Approximate values from a learned model for materials that may not exist (not calculations)

[ML-r²SCAN+rVV10 with HSE06 band edges] Cs₂Te₃ (Cmc2₁), substitutional fluorine on the tellurium site (F_Te) (remark: further charges may be stable): ε(+/0) − E_v = 0.52 eV